Estimated by a model fitted to DFT

When Ag(100) (Fm-3m) on a TiS2(0001) (P-3m1) substrate is calculated with surrogate r²SCAN+rVV10 (remark: this method failed a lab check: work of separation), the work per unit area to separate the interface into two free surfaces is 1.2 J m⁻².
When Nb3Si(110) (P4_2/n) on an AlN(11-20) (P6_3mc) substrate is calculated with surrogate r²SCAN+rVV10 (remark: this method failed a lab check: work of separation), the work per unit area to separate the interface into two free surfaces is 3.2 J m⁻².
We ran surrogate r²SCAN+rVV10 on Cu3Al(100) (Pmmn) on a Cs(110) (Im-3m) substrate and found that its work per unit area to separate the interface into two free surfaces is 1 J m⁻².
We ran surrogate r²SCAN+rVV10 on CaAg(001) (Cmcm) on a TiRe(100) (Pm-3m) substrate and found that its work per unit area to separate the interface into two free surfaces is 2.7 J m⁻².
We ran surrogate r²SCAN+rVV10 on Rh(111) (Fm-3m) on a LaS(100) (Fm-3m) substrate and found that its work per unit area to separate the interface into two free surfaces is 2.7 J m⁻².
We ran surrogate r²SCAN+rVV10 on Ta2Te3(20-1) (C2/m) on a Cu3Al(100) (Pmmn) substrate and found that its work per unit area to separate the interface into two free surfaces is 0.8 J m⁻².
We ran surrogate r²SCAN+rVV10 on Pt(100) (Fm-3m) on a SrZn2P2(10-11) (P-3m1) substrate (remark: this method failed a lab check: work of separation) and found that its work per unit area to separate the interface into two free surfaces is 2.4 J m⁻².
When SrAu2O4(112) (I4_1/a) on a SrSe(100) (Fm-3m) substrate is calculated with surrogate r²SCAN+rVV10, the work per unit area to separate the interface into two free surfaces is 0.9 J m⁻².
When LuRh2(110) (Fd-3m) on a W(100) (Pm-3n) substrate is calculated with surrogate r²SCAN+rVV10, the work per unit area to separate the interface into two free surfaces is 5.1 J m⁻².
We ran surrogate r²SCAN+rVV10 on Zr(0001) on TiO2-ended BaTiO3(001) (cubic perovskite structure) (remark: this method failed a lab check: a work of adhesion's change between two substrates) and found that its reversible work per unit area to separate the interface into two free surfaces is 3.3 J m⁻².
We ran surrogate r²SCAN+rVV10 on Bi(0001) (R-3m) on a Ti2GaN(10-10) (P6_3/mmc) substrate and found that its work per unit area to separate the interface into two free surfaces is 1 J m⁻².
We ran surrogate r²SCAN+rVV10 on SnS(100) (Pnma) on a Na2O(111) (Fm-3m) substrate and found that its work per unit area to separate the interface into two free surfaces is 0.3 J m⁻².
When CuAl2(101) (I4/mcm) on a MnAs(10-10) (P6_3/mmc) substrate is calculated with surrogate r²SCAN+rVV10, the work per unit area to separate the interface into two free surfaces is 1.6 J m⁻².
We ran surrogate r²SCAN+rVV10 on YB6(110) (Pm-3m) on a CuInS2(101) (I-42d) substrate (remark: this method failed a lab check: work of separation) and found that its work per unit area to separate the interface into two free surfaces is 1.6 J m⁻².
We ran surrogate r²SCAN+rVV10 on TiAl3(101) (I4/mmm) on a Bi(01-12) (R-3m) substrate and found that its work per unit area to separate the interface into two free surfaces is 1.9 J m⁻².
We ran surrogate r²SCAN+rVV10 on Co(0001) (P6_3/mmc) on a NbAs2(10-1) (C2/m) substrate and found that its work per unit area to separate the interface into two free surfaces is 2.6 J m⁻².